In place of calculations or measurements, all entries below give a machine-learned model's estimate of what the named method would yield. Some random noise has been added.

If ML-predicted r²SCAN is used for Fe at an interstitial site where Mo3Si meets Ge(111) (remark: an idealized interface), the resulting interfacial segregation energy is -3.2 eV.
In this work, the binding energy of the added interstitial for the complex formed when an interstitial Na atom joins the dopant-decorated vacancy P2V in diamond-cubic Ge (Fd-3m) (remark: all defects neutral) at the ML-predicted HSE06 level is about 2.2 eV.
Here the defect-pair binding energy for a pair of adjacent defects in 1L WSe2 comprising an extra Au atom on the monolayer and an added Na atom on top of the layer (remark: all defects neutral) is given by ML-predicted HSE06 as 2.2 eV.
The table lists the ML-predicted HSE06 association energy for neutral pair from neutral constituents (positive if bound) for a fluorine interstitial defect next to a substitutional antimony impurity at the phosphorus site (F_{i}–Sb_{P}) in ZB InP as 0.5 eV.
Q: What is the ML-predicted r²SCAN segregation energy (negative when the best interface site is more stable than a site inside the semiconductor) for an interface between a-Hf2La2O7 and Si(100) containing a single W interstitial (remark: an idealized interface; a learned potential made the glass)? A: 0.45 eV.
For Rh(111) deposited over an amount of Cr equivalent to 0.86 ML on KBr(001) (remark: this method failed a lab check: a work of adhesion's change between two substrates), the ML-predicted r²SCAN+rVV10 work of separation (relaxed, with the impurity staying on whichever surface gives the lower energy) is about 0.7 J/m².
The predicted binding energy of the complex (neutral pair from neutral constituents, energy released on pairing) for a defect pair of Zn at an interstitial site and H at an interstitial site in zirconium silicate (ZrSiO4) (I41/amd), using ML-predicted HSE06, is 0.1 eV.
The ML-predicted r²SCAN+rVV10 data give the work of adhesion (energy per area to part the interface into relaxed surfaces, leaving the impurity where the energy is lower) for Ir(001) on Nb2C(01-11) with O at a dose of 6.8e14 cm^-2 where the two meet (remark: this method has passed no lab check, and failed one on pairs that react) as 1.40 J/m².
In the case of interstitial Li held at the dopant-decorated vacancy N2V in silicon, the capture energy (drop in energy on adding one neutral interstitial to the neutral cluster) from ML-predicted HSE06 is 1.76 eV.
What does ML-predicted r²SCAN give for the relaxed film-substrate work of separation of the Ta(110)/TiB(101) junction incorporating a sheet density of 5.8e14 N atoms per cm² (remark: not checked against measurements)? 3.4 J/m².
The binding energy (positive if they attract) (between neutral defects) for the Sc(i)-Y(Si) complex in zinc-blende Si0.5Ge0.5 (an ordered alloy), according to ML-predicted HSE06, is 2.3 eV.
The impurity-modified work of separation for an overlayer of Au(111) on KCl(001) with 3.4e14 B atoms per square centimetre at the buried interface (remark: not checked against measurements), according to ML-predicted r²SCAN, is 0.28 J/m².
The entry for O on As's site next to interstitial Co in CuAu-I ordered InGaAs2 (P-4m2, an ordered alloy) records the ML-predicted HSE06 binding energy E_b for neutral defects (positive = bound) as about 1.1 eV.
In ML-predicted HSE06, the binding energy (neutral pair from neutral constituents, energy released on pairing) associated with a W–Ta defect pair (W_i–Ta_i) in BN (F-43m, cubic) is 4.01 eV.
In ML-predicted HSE06, the E_bind for neutral pair from neutral constituents (isolated defects minus complex) associated with the (C_O + Co_i) complex in tetragonal tin monoxide is 2.1 eV.
Within ML-predicted HSE06, the binding energy of the complex (positive means attraction) for neutral defects for a defect pair of a barium-on-titanium substitution and a sulfur-on-oxygen substitution in anatase titanium dioxide comes to 0.7 eV.
The short answer is that the ML-predicted r²SCAN relaxed separation work (lower of the values for leaving the impurity on the film or on the substrate) for Co(0001) in contact with Ta2O5(100) across an interface containing C at 2.5 atoms per nm² (remark: not checked against measurements) is 1.00 J/m².
What does ML-predicted r²SCAN+rVV10 give for the film-substrate work of separation (including relaxation, with the impurity remaining on the surface where it is more stable) of Zr-terminated ZrB2(0001) coated with Al(111), with 13.2 atoms/nm² of N at the boundary (remark: this method has passed no lab check, and failed one on pairs that react)? 3.3 J/m².
